Learned estimates of DFT results for real and hypothetical materials:

ML-r²SCAN run on YCd2 in P6/mmm, Cd and Y on each other's sites, charge: 0 finished: formation energy of a pair of neighbouring anti-site defects = 1.84 eV